Formula; Space group; System; Functional; Remark; Result
GeF4(110) slab; I-43m; -; ML-DFT-r2SCAN; -; valence band maximum below the vacuum level 10.27 eV
Tl32Fe7Co8CuS32; P4/mmm; -; ML-DFT-r2SCAN; -; bulk modulus K 30.6 GPa
SnZrSe2S4; Pm; carriers: electrons; ML-HSE06 with spin-orbit coupling where it matters, over all directions; -; electron effective mass 0.46 mₑ
Rh(001)/Ti5Si3(10−10) interface; -; -; ML-r2SCAN+rVV10; this method failed a lab check; interfacial work of separation 5.65 J/m2
Ti3Mn4Ga3Ni2C3(102) slab; P4/mmm; -; ML-DFT-r2SCAN; -; work function φ 4.18 eV
AlxGa1−xAs (x = 0.3125)/AlxGa1−xAs (x = 0.875) heterostructure grown on GaAs(001); -; -; ML-HSE06+SOC; this method failed a lab check; conduction band offset Ec(Al0.875Ga0.125As) − Ec(Al0.3125Ga0.6875As) -0.09 eV
Ca2ScDySb4; P2/m; -; ML-r2SCAN+rVV10; 4f levels left out; estimated band-gap energy 0.00 eV
cubic perovskite SrSiO3; -; Li-on-Sr substitution, in the growth that favours it most; ML-r2SCAN with HSE06 band edges; further charges may be stable; formation energy (EF = Eg/2) 0.41 eV